A fitted model's guesses:

Compound & Space group & System & Method & Remark & Result \\
\hline
La$_3$Pd$_2$Ga & Cmcm & - & ML-r2SCAN & - & estimated band gap 0.0 eV \\
Sr$_3$Pt$_4$In$_4$ & I$\bar{4}$3m & - & ML-r2SCAN & - & heat of formation -0.8 eV per atom \\
Mn$_8$Fe$_{53}$As$_7$ & C2 & - & ML-r2SCAN & - & estimated band gap 0.0 eV \\
Ge$_{22}$As$_{59}$Te$_{19}$ glass & - & - & ML-r2SCAN+rVV10 & a learned potential made the glass & density 5.1 g cm⁻³ \\
CuAl$_2$O$_4$(110) surface & P4$_1$22 & from the bulk band edges & ML-r2SCAN+U & - & ionisation energy 5.9 eV \\
β-Ga$_2$O$_3$ (100) covered by Zn & - & - & ML-r2SCAN with HSE06 band edges & this method failed a lab check & electron Schottky barrier 0.3 eV \\
Mg7Si8Ni7 & P-1 & - & ML-r2SCAN & - & shear modulus G 54 GPa \\
SrHf$_x$Sn$_{1-x}$O$_3$ (x = 0.5)/LaInO$_3$ heterostructure, coherently strained to (001)-oriented NaNbO$_3$ & - & - & an ML model of a dielectric-dependent hybrid+SOC & this method failed a lab check & valence band offset E$_v$(SrHf$_{0.5}$Sn$_{0.5}$O$_3$) − E$_v$(LaInO$_3$) -0.9 eV \\
GaN (0001) covered by NiAs$_2$ & - & - & ML-r2SCAN & - & energy per unit interface area 1.7 J/m2 \\
Mg$_2$ScMn$_{14}$Be$_2$Ga$_2$ & R3m & - & ML-r2SCAN & - & plasma frequency ω$_p$ 1.6 eV \\
InAs0.375P0.625/In0.4375Ga0.5625As0.5Sb0.5 on InAs(110) & - & - & ML-HSE06+SOC & this method failed a lab check & valence band offset E$_v$(InAs$_{0.375}$P$_{0.625}$) − E$_v$(In$_{0.4375}$Ga$_{0.5625}$As$_{0.5}$Sb$_{0.5}$) -0.5 eV \\
graphite/1L GeS contact & - & - & ML-r2SCAN+rVV10 & - & energy per unit area to separate the interface into unrelaxed slabs 0.3 J/m2 \\